| formula | space group | functional | E_surf [J/m²] |
|---|---|---|---|
| Nd2CuGeO6(1 1 1) surface | P21/c, monoclinic | ML-r2SCAN+U | 1.20 |